Surrogate-model predictions

- Pm-3n V3Si(100) on top of Immm K2PtS2(001): ML-estimated r2SCAN+rVV10 (remark: this method failed a lab check: work of separation) work of separation 0.74 J/m²
- Pm-3m ThRh3(100) on P-3m1 MgAl2C2(0001): ML-estimated r2SCAN+rVV10 (remark: this method failed a lab check: work of separation) work of separation 3.71 J/m²
- Fm-3m TiN(100) on top of I-42m Cu2CdGeTe4(001): ML-estimated r2SCAN+rVV10 (remark: this method failed a lab check: work of separation) work of separation 1.03 J/m²
- Pm-3n V3Sn(111) on top of Fm-3m Pd(111): ML-estimated r2SCAN+rVV10 work of separation 4.57 J/m²
- Pnnm PtGe2(110) on top of I41md NbP(103): ML-estimated r2SCAN+rVV10 work of separation 1.84 J/m²
- Pm-3m Ni3Si(110) on top of Fm-3m Pb(111): ML-estimated r2SCAN+rVV10 work of separation 2.77 J/m²
- P6/mmm AlB2(0001) on top of Fm-3m Ca(111): ML-estimated r2SCAN+rVV10 work of separation 2.67 J/m²
- P63/mmc RhTe(10-11) on top of P-6m2 TaN(10-10): ML-estimated r2SCAN+rVV10 work of separation 1.25 J/m²
- Im-3m V(100) on top of Immm Nb3B4(001): ML-estimated r2SCAN+rVV10 work of separation 4.51 J/m²
- Pm-3m TiRu(111) on top of Fm-3m NiSi2(111): ML-estimated r2SCAN+rVV10 work of separation 4.35 J/m²
- P6/mmm BaAg5(11-21) on top of Pm-3m ErMg(110): ML-estimated r2SCAN+rVV10 work of separation 1.94 J/m²
- P6/mmm TaB2(0001) on top of P63mc CdS(0001)A: ML-estimated r2SCAN+rVV10 (remark: this method failed a lab check: work of separation) work of separation 3.05 J/m²